Estimates for ideal, clean interfaces

film of tantalum diantimonide (20-1) [C2/m] on scandium aluminate (100) [Pnma] by estimated r²SCAN+rVV10 (remark: this method failed a lab check: work of separation) => work of separation W$_{sep}$ 0.7 J m-2
film of cesium chloride (110) [Pm-3m] on KSmS$_2$(10-14) [R-3m] by estimated r²SCAN+rVV10 => work of separation W$_{sep}$ 0.4 J m-2
film of ZrIr$_3$(100) [Pm-3m] on ruthenium(0001) [P6$_3$/mmc] by estimated r²SCAN+rVV10 => work of separation W$_{sep}$ 5.4 J m-2
film of scandium arsenide (100) [Fm-3m] on vanadium nitride (100) [Fm-3m] by estimated r²SCAN+rVV10 => work of separation W$_{sep}$ 1.2 J m-2
film of beryllium oxide (11-20) [P6$_3$mc] on LiC(101) [Immm] by estimated r²SCAN+rVV10 => work of separation W$_{sep}$ 0.4 J m-2
film of PtAl(100) [P2$_1$3] on tungsten disilicide (001) [I4/mmm] by estimated r²SCAN+rVV10 => work of separation W$_{sep}$ 2.9 J m-2
Pm-3m SmRh(100) on P63/mmc Ho(10-11) by estimated r²SCAN+rVV10 => work of separation W$_{sep}$ 3.9 J m-2
film of palladium monogermanide (011) [Pnma] on diniobium carbide (011) [Pnma] by estimated r²SCAN+rVV10 => work of separation W$_{sep}$ 2.7 J m-2
film of rhodium monotelluride (10-10) [P6$_3$/mmc] on rubidium hexachlorotellurate (110) [Fm-3m] by estimated r²SCAN+rVV10 (remark: this method failed a lab check: work of separation) => work of separation W$_{sep}$ 0.2 J m-2
film of VRh$_3$(111) [Pm-3m] on scandium dodecaboride (111) [Fm-3m] by estimated r²SCAN+rVV10 => work of separation W$_{sep}$ 5.8 J m-2
P63/mmc V2AlC(10-10) on I41/amd Sn(101) by estimated r²SCAN+rVV10 => work of separation W$_{sep}$ 1.8 J m-2
film of thulium(10-10) [P6$_3$/mmc] on HfRu(110) [Pm-3m] by estimated r²SCAN+rVV10 => work of separation W$_{sep}$ 3.3 J m-2